GaYOSe2 (P4/nmm, no. 129); ML-DFT (r2SCAN); ΔEf: -1.98 eV/atom
InV5O7 (P21/c); ML-r²SCAN+U; effective mass of electrons: 7.9 mₑ
BaPdAgSn2 (I-4m2); ML-DFT-PBEsol; compression modulus: 63 GPa
amorphous Si48Fe26Ti26 oxide; ML-r²SCAN with HSE06's shift (remark: a learned potential made the glass; this method failed a lab check); predicted optical gap E_opt from Tauc extrapolation: 4.47 eV
YKP4O12 (P21, no. 4), interstitial Y; ML-r²SCAN with HSE06 band edges (remark: further charges may be stable); (1+/0) charge transition level above the VBM: 5.64 eV
Mg3PdIn3Sn2 (P-62m); ML-DFT (r2SCAN); shear modulus G: 18.5 GPa
Fddd TiSi2(111) on P63/mmc WSe2(0001); ML-r²SCAN+rVV10 with HSE06 band edges (remark: this method failed a lab check); n-type Schottky barrier height: 0.74 eV
PN (P-1, no. 2); ML-hybrid DFT (HSE06); optical permittivity ε_opt: 4.42